Surrogate-model predictions

When YB₆(111)/DyH₂(111) is calculated with ML-predicted r2SCAN+rVV10, the separation work is 1.7 J m-2.
We ran ML-predicted r2SCAN+rVV10 on tetragonal ZrO₂(001)/NdB₃O₆(101̄) and found that its separation work is 1.33 J m-2.
When Fm-3m Au(111) on Cmce CoGe2(201) is calculated with ML-predicted r2SCAN+rVV10, the separation work is 2.02 J m-2.
We ran ML-predicted r2SCAN+rVV10 on Ta₂C(011̄1)/GeS(100) (remark: this method failed a lab check: work of separation) and found that its separation work is 1.63 J m-2.
When Na(110)/B(112̄0) is calculated with ML-predicted r2SCAN+rVV10 (remark: this method failed a lab check: work of separation), the separation work is 1.48 J m-2.
We ran ML-predicted r2SCAN+rVV10 on TiAl(001)/MnAl(001) and found that its separation work is 5.01 J m-2.
We ran ML-predicted r2SCAN+rVV10 on ScNi₂(111)/LiTl(100) and found that its separation work is 2.16 J m-2.
We ran ML-predicted r2SCAN+rVV10 on Hf(101̄0)/hexagonal Si₃N₄(112̄0) (remark: this method failed a lab check: work of separation) and found that its separation work is 3.81 J m-2.
When AlB₂(101̄2)/PdCu₃(110) is calculated with ML-predicted r2SCAN+rVV10, the separation work is 3.38 J m-2.
We ran ML-predicted r2SCAN+rVV10 on Fdd2 Y3Ge5(001) on I41/a BaWO4(001) (remark: this method failed a lab check: work of separation) and found that its separation work is 0.74 J m-2.
We ran ML-predicted r2SCAN+rVV10 on ZnSnP₂(110)/Ba₂ZnAs₂(010) and found that its separation work is 0.77 J m-2.
We ran ML-predicted r2SCAN+rVV10 on V(100)/Cd(0001) and found that its separation work is 2.31 J m-2.